{"compound": "cubic HfZrV₄", "space_group": "F4̄3m", "method": "ML-r2SCAN", "Drude plasma frequency [eV]": 2.88}